A fitted model's guesses for materials that may not exist.

- tetragonal Na1 P1 Pd1 Se4 [No. 140]: ML-r2SCAN meta-GGA predicted band-gap energy 1.08 eV
- trigonal O16 Sn1 Ti1 Zr6 [No. 147]: ML-r²SCANh predicted band-gap energy 4.44 eV
- tetragonal ordered HgTe0.8Se0.2 [No. 82]: ML-r²SCAN+rVV10 predicted band-gap energy 0.00 eV
- hexagonal B12 Nb3 Ni1 Zr2 [No. 191]: ML-r2SCAN meta-GGA predicted band-gap energy 0.00 eV
- monoclinic Bi2 N3 Pt2 W1 [No. 14]: ML-r2SCAN meta-GGA predicted band-gap energy 0.00 eV
- rhombohedral H18 Li2 Mg3 Ra5 [No. 148]: ML-r2SCAN meta-GGA predicted band-gap energy 3.16 eV
- rhombohedral F8 K24 S7 Se1 [No. 146]: ML-r2SCAN meta-GGA predicted band-gap energy 2.70 eV
- hexagonal Mg1 Ni3 O4 [No. 186]: ML-r²SCAN+U predicted band-gap energy 2.78 eV